Estimates, from a fitted model

Columns: ML-estimated formation enthalpy [eV atom⁻¹]; ML-estimated mean atomic volume [Å³]; ML-estimated highest phonon frequency [cm⁻¹]; ML-estimated bulk modulus [GPa]; ML-estimated Debye temperature [K]
Pt17S18: -0.42 18.36 467 132 230
TbP3: -0.9 19.56 446 77 343
HoBrS: -2.3 28.5 296 26.2 188
AlSeO3F: -2.3 12.13 897 53 446
Ba3TiSO8: -3.0 15.64 1082 69 334
Rh3Ru: 0.00 13.64 235 275 493
Al3Mg5: -0.05 20.5 318 49.5 405
H2BeBr4: -0.8 24.2 1783 8.8 138